1. glassy Bi26Sb19Se19Te36: ML-r2SCAN+rVV10 (remark: a learned potential made the glass) ΔE_f -0.13 eV atom⁻¹
2. amorphous Co75Ga15Zr5B5: ML-r2SCAN (remark: a learned potential made the glass) ΔE_f 0.00 eV atom⁻¹
3. amorphous Ni60Bi28Zr12: ML-r2SCAN (remark: a learned potential made the glass) ΔE_f -0.02 eV atom⁻¹
4. glassy Zr0.81Y0.19O1.203N0.468: ML-r2SCAN+rVV10 (remark: a learned potential made the glass) ΔE_f -3.11 eV atom⁻¹
5. glassy 73.9Nb2O5–26.1SiO2 (mol%): ML-r2SCAN+rVV10 (remark: a learned potential made the glass) ΔE_f -2.85 eV atom⁻¹
6. amorphous Si47P31C13H9 at 2.386 g/cm³: ML-r2SCAN+rVV10 (remark: a learned potential made the glass) ΔE_f 0.12 eV atom⁻¹
7. glassy 83.5SiO2–9.9Bi2O3–6.6ZrO2 (mol%): ML-r2SCAN+rVV10 (remark: a learned potential made the glass) ΔE_f -2.76 eV atom⁻¹
8. glassy 78GeO2–22Ga2O3 (mol%): ML-r2SCAN+rVV10 (remark: a learned potential made the glass) ΔE_f -1.78 eV atom⁻¹
9. glassy 50Y2O3–45Al2O3–5P2O5 (mol%): ML-r2SCAN+rVV10 (remark: a learned potential made the glass) ΔE_f -3.53 eV atom⁻¹
10. melt-quenched amorphous W44Al20Co11Mo25: ML-r2SCAN (remark: a learned potential made the glass) ΔE_f 0.21 eV atom⁻¹
11. glassy 67SnO2–18SiO2–15WO3 (mol%): ML-r2SCAN+rVV10 (remark: a learned potential made the glass) ΔE_f -1.98 eV atom⁻¹
12. melt-quenched amorphous Cu68Y17Mn15: ML-r2SCAN (remark: a learned potential made the glass) ΔE_f -0.04 eV atom⁻¹
13. glassy 36.2PbO–29.4SiO2–13Nb2O5–21.5TiO2 (mol%): ML-r2SCAN+rVV10 (remark: a learned potential made the glass) ΔE_f -2.65 eV atom⁻¹
14. glassy 47.8HfO2–43.5SiO2–8.7La2O3 (mol%): ML-r2SCAN+rVV10 (remark: a learned potential made the glass) ΔE_f -3.43 eV atom⁻¹
15. glassy Si0.52Li0.23B0.15Mg0.1O0.694N0.524: ML-r2SCAN+rVV10 (remark: a learned potential made the glass) ΔE_f -2.02 eV atom⁻¹
16. glassy 32.4Bi2O3–38.8HfO2–11.5Ta2O5–17.3ZrO2 (mol%): ML-r2SCAN+rVV10 (remark: a learned potential made the glass) ΔE_f -2.63 eV atom⁻¹
17. glassy Sb25Se42Te33: ML-r2SCAN+rVV10 (remark: a learned potential made the glass) ΔE_f -0.05 eV atom⁻¹
18. glassy 67Bi2O3–33La2O3 (mol%): ML-r2SCAN+rVV10 (remark: a learned potential made the glass) ΔE_f -2.08 eV atom⁻¹
19. glassy 37.1Nb2O5–24.2Ta2O5–19.4HfO2–19.4GeO2 (mol%): ML-r2SCAN+rVV10 (remark: a learned potential made the glass) ΔE_f -2.86 eV atom⁻¹
20. amorphous Sb14Se49Te37: ML-r2SCAN+rVV10 (remark: a learned potential made the glass) ΔE_f 0.02 eV atom⁻¹
21. amorphous Al66B34 oxynitride with 14% N: ML-r2SCAN+rVV10 (remark: a learned potential made the glass) ΔE_f -2.70 eV atom⁻¹
22. glassy Ge21S74Se5: ML-r2SCAN+rVV10 (remark: a learned potential made the glass) ΔE_f -0.13 eV atom⁻¹
23. glassy In40As14Te46: ML-r2SCAN+rVV10 (remark: a learned potential made the glass) ΔE_f -0.23 eV atom⁻¹
24. glassy As35Ge28Te37: ML-r2SCAN+rVV10 (remark: a learned potential made the glass) ΔE_f 0.09 eV atom⁻¹
25. glassy Ca12As5Se83: ML-r2SCAN+rVV10 (remark: a learned potential made the glass) ΔE_f -0.20 eV atom⁻¹
26. amorphous Al58B42 oxide: ML-r2SCAN+rVV10 (remark: a learned potential made the glass) ΔE_f -2.91 eV atom⁻¹
27. amorphous La59Fe31B10 oxide: ML-r2SCAN+rVV10 (remark: a learned potential made the glass) ΔE_f -3.22 eV atom⁻¹
28. glassy 76.3ZrO2–7.5Ta2O5–16.1WO3 (mol%): ML-r2SCAN+rVV10 (remark: a learned potential made the glass) ΔE_f -3.30 eV atom⁻¹
29. amorphous Ge24Si6S54Se16: ML-r2SCAN+rVV10 (remark: a learned potential made the glass) ΔE_f -0.29 eV atom⁻¹
30. glassy Ti0.43Zr0.38Sc0.19O0.744N0.774: ML-r2SCAN+rVV10 (remark: a learned potential made the glass) ΔE_f -2.55 eV atom⁻¹
31. glassy 86SnO2–10.4MgO–3.6Al2O3 (mol%): ML-r2SCAN+rVV10 (remark: a learned potential made the glass) ΔE_f -1.92 eV atom⁻¹
32. glassy 78SiO2–13.4Al2O3–4.3B2O3–4.3Li2O (mol%): ML-r2SCAN+rVV10 (remark: a learned potential made the glass) ΔE_f -2.95 eV atom⁻¹